Surrogate-model predictions

Fm-3m YSe(100) on Pm-3m Fe4N(110)
functional: ML-predicted r²SCAN+rVV10
work of separation: 1.8 J/m²